A fitted model's guesses for materials that may not exist:

[ML-r²SCAN with HSE06 band edges] CuIn2PS2 (space group I-4m2), Mg(Cu), growth conditions giving the lowest defect formation energy (remark: further charges may be stable): formation energy with Fermi level at valence band top (charge 0) = 0.39 eV
[ML-r²SCAN+rVV10 with HSE06 band edges] Ag2HgSnTe3S (space group Cm), N(Te), growth conditions giving the lowest defect formation energy (remark: further charges may be stable): formation energy with Fermi level at valence band top (charge 0) = 3.83 eV
[ML-r²SCAN with HSE06 band edges] BaCN2 (space group P3121), N(i), growth conditions giving the lowest defect formation energy (remark: further charges may be stable): formation energy with Fermi level at valence band top (charge 0) = 3.72 eV
[ML-r²SCAN+rVV10 with HSE06 band edges] ordered CdSe0.25Te0.75 (space group Pmn21), Se(Te), growth conditions giving the lowest defect formation energy (remark: further charges may be stable): formation energy with Fermi level at valence band top (charge 0) = 0.01 eV
[ML-r²SCAN with HSE06 band edges] CaZn2O3 (space group Imm2), N(O), growth conditions giving the lowest defect formation energy (remark: further charges may be stable): formation energy with Fermi level at valence band top (charge 0) = 2.44 eV
[ML-r²SCAN with HSE06 band edges] H2O (space group Pnma), Hg on H's site, in the growth that favours it most (remark: further charges may be stable): formation energy with Fermi level at valence band top (charge 0) = 2.85 eV
[ML-r²SCAN+rVV10 with HSE06 band edges] WSe2 (space group P63/mmc), As on Se's site, in the growth that favours it most (remark: further charges may be stable): formation energy with Fermi level at valence band top (charge 0) = 1.00 eV
[ML-r²SCAN with HSE06 band edges] Ca2SiO4 (space group Pnma), Sn on Ca's site, in the growth that favours it most (remark: further charges may be stable): formation energy with Fermi level at valence band top (charge 0) = 1.39 eV
[ML-r²SCAN+rVV10 with HSE06 band edges] CaMoS4 (space group Iba2), V(Mo), growth conditions giving the lowest defect formation energy (remark: further charges may be stable): formation energy with Fermi level at valence band top (charge 0) = 2.54 eV
[ML-r²SCAN with HSE06 band edges] AlF3 (space group R-3c), H(i), growth conditions giving the lowest defect formation energy (remark: further charges may be stable): formation energy with Fermi level at valence band top (charge 0) = 3.97 eV
[ML-r²SCAN with HSE06 band edges] Lu2WO6 (space group P212121), vanadium substitutional on tungsten, growth conditions giving the lowest defect formation energy (remark: further charges may be stable): formation energy with Fermi level at valence band top (charge 0) = 1.78 eV
[ML-r²SCAN with HSE06 band edges] AlTaO4 (space group C2/c), Al(i), growth conditions giving the lowest defect formation energy (remark: further charges may be stable): formation energy with Fermi level at valence band top (charge 0) = 4.39 eV
[ML-r²SCAN+rVV10 with HSE06 band edges] ordered Mg0.25Cd0.75S (space group P-43m), Li(Cd), growth conditions giving the lowest defect formation energy (remark: further charges may be stable): formation energy with Fermi level at valence band top (charge 0) = 1.26 eV
[ML-r²SCAN+rVV10 with HSE06 band edges] SnS2 (space group R3m), Sn(i), growth conditions giving the lowest defect formation energy (remark: further charges may be stable): formation energy with Fermi level at valence band top (charge 0) = 1.96 eV
[ML-r²SCAN+rVV10 with HSE06 band edges] Cs14Ce3Y9Th2S29 (space group R-3m), La(Y), growth conditions giving the lowest defect formation energy (remark: further charges may be stable): formation energy with Fermi level at valence band top (charge 0) = 0.13 eV
[ML-r²SCAN+rVV10 with HSE06 band edges] ordered Sn0.125Ge0.875Se (space group R3m), Ni(Sn), growth conditions giving the lowest defect formation energy (remark: further charges may be stable): formation energy with Fermi level at valence band top (charge 0) = 0.90 eV
[ML-r²SCAN with HSE06 band edges] LiAgZrS3 (space group Cmcm), S vacancy, in the growth that favours it most (remark: further charges may be stable): formation energy with Fermi level at valence band top (charge 0) = 1.86 eV
[ML-r²SCAN+rVV10 with HSE06 band edges] InAl2As3 (space group Cc), Sn(In), growth conditions giving the lowest defect formation energy (remark: further charges may be stable): formation energy with Fermi level at valence band top (charge 0) = 1.06 eV
[ML-r²SCAN with HSE06 band edges] FeSbSe (space group P21/c), I on Se's site, in the growth that favours it most (remark: further charges may be stable): formation energy with Fermi level at valence band top (charge 0) = 2.12 eV
[ML-r²SCAN with HSE06 band edges] InBO3 (space group Pnma), Be(B), growth conditions giving the lowest defect formation energy (remark: further charges may be stable): formation energy with Fermi level at valence band top (charge 0) = 2.29 eV
[ML-r²SCAN with HSE06 band edges] ZnP2S6 (space group C2/c), H(i), growth conditions giving the lowest defect formation energy (remark: further charges may be stable): formation energy with Fermi level at valence band top (charge 0) = 1.75 eV
[ML-r²SCAN+rVV10 with HSE06 band edges] Ag2In2Te3S (space group C2), Dy on In's site, in the growth that favours it most (remark: further charges may be stable): formation energy with Fermi level at valence band top (charge 0) = 1.61 eV
[ML-r²SCAN+rVV10 with HSE06 band edges] Te (space group P3121), N on Te's site, in the growth that favours it most (remark: further charges may be stable): formation energy with Fermi level at valence band top (charge 0) = 3.80 eV
[ML-r²SCAN with HSE06 band edges] In2SnO5 (space group Cmcm), Zr(In), growth conditions giving the lowest defect formation energy (remark: further charges may be stable): formation energy with Fermi level at valence band top (charge 0) = -0.07 eV